Approximate values: calculated results with some random noise added.

What does approximate HSE give for the Eb (positive if bound) for neutral pair from neutral constituents of B on Si's site next to N on C's site in 4H-SiC (P63mc)? about 3.94 eV.
Modelling B on Si's site next to Sb on Si's site in zinc-blende SiGe (F-43m, an ordered alloy) (remark: B_Si(-1) can rearrange into a lower defect) with approximate HSE, one finds that the Eb (positive if bound) for neutral pair from neutral constituents is 1.28 eV.
Next is substitutional Mg on the Si site paired with substitutional S on the C site in 4H-silicon carbide, where approximate HSE puts the Eb (positive if bound) for neutral pair from neutral constituents at about 6.14 eV.
For a substitutional Pt atom paired with F at an interstitial site in silicon, we find the approximate HSE Eb (positive if bound) for neutral pair from neutral constituents to be 1.4 eV.
System: substitutional C on the O site paired with substitutional Zr on the Hf site in ferroelectric orthorhombic hafnium dioxide; functional: approximate HSE; Eb (positive if bound) for neutral pair from neutral constituents: -0.1 eV.
With exchange and correlation described by approximate HSE, the Eb (positive if bound) for neutral pair from neutral constituents for a Ge vacancy paired with O at an interstitial site in zinc blende Si0.5Ge0.5 (F-43m, an ordered alloy) (remark: v_Ge–O_i can rearrange into a lower defect; v_Ge(0) can rearrange into a lower defect) is about 3.08 eV.
The short answer is that the approximate HSE Eb (positive if bound) for neutral pair from neutral constituents for substitutional Ge on the Al site paired with substitutional Zr on the Al site in α-aluminium oxide (R-3c) is 2.5 eV.
Entry for substitutional Mg on the Hf site paired with substitutional W on the Hf site in ordered Hf0.5Zr0.5O2 (Pc, an ordered alloy) (remark: the host may rearrange around Mg_Hf(0)): approximate HSE Eb (positive if bound) for neutral pair from neutral constituents = about 4.82 eV.
Approximate HSE | substitutional F on the O site paired with substitutional F on the O site in monoclinic zirconium oxide (P21/c) | Eb (positive if bound) for neutral pair from neutral constituents | about -0.11 eV
[approximate HSE] The Eb (positive if bound) for neutral pair from neutral constituents for substitutional Ga on the Sn site paired with substitutional Sb on the Sn site in tetragonal rutile stannic oxide is 2.9 eV.
